These calculated values have been blurred a little, so none is exact

{"compound": "monoclinic HfO2", "space_group": "P2_1/c, No. 14", "system": "W dopant on a Hf site paired with a La dopant on a Hf site", "method": "approximate DFT-HSE06", "remark": "some electrons of La_Hf–W_Hf(-4) may be the host's own", "(2-/4-) CTL above the VBM [eV]": 5.72}